Estimates, from a fitted model

ML-estimated Debye temperature [K]
Co6TiSi4, 560
Sn4Li5Dy2, 280
Co6Ta3Ho2Te2Se3, 230
ZnNi4Li, 400
Zr2GaNi2, 350
Eu0.1Sr0.9Pd3P, 220
Y5Fe2, 240
Sr2P2H10CO11F2, 380
Ca0.55Lu3.45Bi3, 180
Ni3Bi4Gd3, 210
Co3HoSi2, 510
O0.03Cs0.97, 42
Sc0.85Ce0.15Al3, 530
Ca0.9Sr0.1Pd3Ge, 240
Sb0.85As0.15, 210
mercury(II) arsenide (Hg3As2), 130